Estimates, from a fitted model

For each compound: ML-estimated bulk modulus B [gigapascals]; ML-estimated Debye temperature [K]; ML-estimated fusion temperature [kelvin]; ML-estimated Youngs modulus [gigapascals]
SrBi2S4 38.1 207 1189 55
F0.2V0.8 166 442 1825 176
Er2Ir2S7 109 284 1749 128
BeTm2O4 149 426 2280 184
SrFe0.79Ni0.21O3 141 476 1680 173
Zn(CP)2 33.6 277 763 43.3
GdBI 41.6 205 1528 63
AsO 15.5 219 645 27.1
CTl2 46.5 138 741 50.0
BiS 40.1 165 959 45.4
CsZnF3 43.3 272 991 58
CsPCO 14.8 147 706 16.3
RbSe3 14.3 154 637 21.9
NiSnTe3 35.3 170 934 42.9
Na3GaF6 47.9 412 1162 63
Er2Zr2O7 171 515 2521 234
Ag2.4Nb0.6Te2Au 44.0 143 1020 41.1
Ru4GeC4 256 497 1733 298
La4PrHo3S12 76 279 1882 86
SrCr3GeP8 86 445 1404 147
Ag4(SO4)W 50 174 998 39.1
Na2OsO3 89 380 1238 110
Mn3Cu0.9Rh0.1N0.87 (Pm-3m) 125 434 1359 212
Cu5Ag2Ge2O10 92 313 1190 85